Te₀.₅₇Al₀.₄₃O₁.₃₂N₀.₃₁ glass by ML-r2SCAN (remark: a learned potential made the glass) -> dielectric constant κ (static) 14
Zr₀.₆₄Si₀.₃₆O₁.₆₃₄N₀.₂₄₄ glass by ML-r2SCAN (remark: a learned potential made the glass) -> dielectric constant κ (static) 16
Si₀.₇₄Mg₀.₂₆O₀.₈₃₄N₀.₆₀₄ glass by ML-r2SCAN (remark: a learned potential made the glass) -> dielectric constant κ (static) 8
amorphous B65C27N8 at 2.530 g/cm³ by ML-r2SCAN (remark: a learned potential made the glass) -> dielectric constant κ (static) 14
amorphous Al83Ta15La2 oxide by ML-r2SCAN (remark: a learned potential made the glass) -> dielectric constant κ (static) 11
amorphous Ge39Se45Te16 by ML-r2SCAN (remark: a learned potential made the glass) -> dielectric constant κ (static) 15
41.8Ta₂O₅-48.2PbO-9.9SiO₂ glass (mol%) by ML-r2SCAN (remark: a learned potential made the glass) -> dielectric constant κ (static) 19
amorphous Si54Zr33Se6Al7 oxide by ML-r2SCAN (remark: a learned potential made the glass) -> dielectric constant κ (static) 8
87Al₂O₃-13Nb₂O₅ glass (mol%) by ML-r2SCAN (remark: a learned potential made the glass) -> dielectric constant κ (static) 10
amorphous Al38Si32Hf30 oxide by ML-r2SCAN (remark: a learned potential made the glass) -> dielectric constant κ (static) 9
Hf₀.₈₅Al₀.₁₅O₁.₄₄₈N₀.₃₁₈ glass by ML-r2SCAN (remark: a learned potential made the glass) -> dielectric constant κ (static) 20
61.1Al₂O₃-15.9B₂O₃-23SiO₂ glass (mol%) by ML-r2SCAN (remark: a learned potential made the glass) -> dielectric constant κ (static) 6.9
82.4GeO₂-17.6B₂O₃ glass (mol%) by ML-r2SCAN (remark: a learned potential made the glass) -> dielectric constant κ (static) 5.0
As₃₀Se₄₇Te₂₃ glass by ML-r2SCAN (remark: a learned potential made the glass) -> dielectric constant κ (static) 16
amorphous In79Zn11Ge6Sn4 oxide by ML-r2SCAN (remark: a learned potential made the glass) -> dielectric constant κ (static) 16
69.1BaO-26.2TiO₂-4.7Ga₂O₃ glass (mol%) by ML-r2SCAN (remark: a learned potential made the glass) -> dielectric constant κ (static) 16